Estimates for ideal, clean interfaces

formula & theory & remark & result \\
\hline
P63/mmc Pm(0001) on C2/m ZnV2O6(201) & estimated r2SCAN+rVV10 & this method failed a lab check: work of separation & work of interfacial separation 3.22 J m⁻² \\
In (101) grown on HfRu (110) & estimated r2SCAN+rVV10 & - & work of interfacial separation 2.65 J m⁻² \\
film of Ru (0001) on TiO$_{2}$ (101) (anatase type) & estimated r2SCAN+rVV10 & this method failed a lab check: a work of adhesion's change between two substrates & work of separation (WoS) 1.35 J m⁻² \\
La(001) on Re-ended ReB2(0001) (rhenium diboride structure) & estimated r2SCAN+rVV10 & this method has passed no lab check, and failed one on pairs that react & work of separation (WoS) 2.94 J m⁻² \\
Cu (110) grown on Rb$_{2}$SnCl$_{6}$ (111) & estimated r2SCAN+rVV10 & this method failed a lab check: work of separation & work of interfacial separation 1.03 J m⁻² \\
Mg$_{2}$PN$_{3}$ (100) grown on AlF$_{3}$ (0001) & estimated r2SCAN+rVV10 & - & work of interfacial separation 0.55 J m⁻² \\
Au (111) grown on Nb$_{3}$Pt (100) & estimated r2SCAN+rVV10 & - & work of interfacial separation 3.72 J m⁻² \\
PdCu$_{3}$ (100) grown on HoS (100) & estimated r2SCAN+rVV10 & - & work of interfacial separation 2.04 J m⁻² \\
AgLaOS (001) grown on Ba$_{3}$As$_{2}$O$_{8}$ (0001) & estimated r2SCAN+rVV10 & - & work of interfacial separation 0.77 J m⁻² \\
Re(0001) on Si-ended Ti3SiC2(0001) (312 MAX structure) & estimated r2SCAN+rVV10 & this method has passed no lab check, and failed one on pairs that react & work of separation (WoS) 4.56 J m⁻² \\
YB$_{6}$ (110) grown on Ti$_{3}$InN (111) & estimated r2SCAN+rVV10 & - & work of interfacial separation 3.63 J m⁻² \\
Fm-3m LaTe(100) on Fm-3m NdTe(100) & estimated r2SCAN+rVV10 & - & work of interfacial separation 1.2 J m⁻² \\
V$_{3}$Sn (100) grown on Pd$_{7}$Se$_{2}$ (001) & estimated r2SCAN+rVV10 & - & work of interfacial separation 3.8 J m⁻² \\
CrB (010) grown on Zr$_{2}$Ni (101) & estimated r2SCAN+rVV10 & - & work of interfacial separation 4.06 J m⁻² \\
RuAl (111) grown on LiZn (111) & estimated r2SCAN+rVV10 & - & work of interfacial separation 3.9 J m⁻² \\
HfB$_{2}$ (10$\bar{1}$1) grown on orthorhombic CsPbBr$_{3}$ (010) & estimated r2SCAN+rVV10 & this method failed a lab check: work of separation & work of interfacial separation 0.99 J m⁻² \\
Pt (100) grown on KH (100) & estimated r2SCAN+rVV10 & this method failed a lab check: work of separation & work of interfacial separation 1.82 J m⁻² \\
Sc(0001) on GeO2(0001) (quartz structure) & estimated r2SCAN+rVV10 & this method failed a lab check: a work of adhesion's change between two substrates & work of separation (WoS) 3.59 J m⁻² \\
AlB$_{2}$ (0001) grown on HfB$_{2}$ (0001) & estimated r2SCAN+rVV10 & - & work of interfacial separation 6.88 J m⁻² \\
Mo$_{2}$C (010) grown on TbHg (110) & estimated r2SCAN+rVV10 & - & work of interfacial separation 3.32 J m⁻² \\
Fd-3m SrPd2(100) on Pm-3m MgAu(110) & estimated r2SCAN+rVV10 & - & work of interfacial separation 2.18 J m⁻² \\
VRh$_{3}$ (111) grown on Fe (111) & estimated r2SCAN+rVV10 & - & work of interfacial separation 4.29 J m⁻² \\
ThNi$_{2}$ (10$\bar{1}$1) grown on LaN (100) & estimated r2SCAN+rVV10 & this method failed a lab check: work of separation & work of interfacial separation 1.77 J m⁻² \\
PdCu$_{3}$ (100) grown on CdP$_{2}$ (100) & estimated r2SCAN+rVV10 & this method failed a lab check: work of separation & work of interfacial separation 2.01 J m⁻² \\
R-3 La4Ti3O12(10-14) on Fm-3m LiBr(100) & estimated r2SCAN+rVV10 & - & work of interfacial separation 0.51 J m⁻² \\
Sr$_{2}$Ru$_{3}$O$_{10}$ (10$\bar{1}$) grown on CaF$_{2}$ (110) & estimated r2SCAN+rVV10 & this method failed a lab check: work of separation & work of interfacial separation 1 J m⁻² \\
MgGeP$_{2}$ (001) grown on KH (100) & estimated r2SCAN+rVV10 & - & work of interfacial separation 1.12 J m⁻² \\
Lu$_{2}$Si$_{2}$O$_{7}$ (110) grown on CdAs$_{2}$O$_{6}$ (10$\bar{1}$1) & estimated r2SCAN+rVV10 & - & work of interfacial separation 1.14 J m⁻² \\
P-4m2 CdZnTe2(100) [zincblende (110)] on F-43m InAs(110) & estimated r2SCAN+rVV10 & - & work of interfacial separation 1.07 J m⁻² \\
YSi (111) grown on Pd$_{3}$S (001) & estimated r2SCAN+rVV10 & - & work of interfacial separation 3.02 J m⁻² \\
MgS (100) grown on Ca$_{2}$AsI (0001) & estimated r2SCAN+rVV10 & - & work of interfacial separation 0.19 J m⁻² \\
Pd$_{7}$Se$_{4}$ (010) grown on Sn (110) & estimated r2SCAN+rVV10 & - & work of interfacial separation 2.18 J m⁻² \\